Q: What does ML-r2SCAN give for a W3Sb gate electrode on SiO2 (remark: a learned potential made the glass)?
A: The unrelaxed interfacial separation energy per unit area is 0.15 J m-2.